Q: What does ML-HSE06+SOC give for In0.0625Al0.5625Ga0.375As/In0.75Ga0.25As0.375P0.625 on In0.3125Ga0.6875Sb(001)?
A: The estimated second layer's gap is 0.369 eV.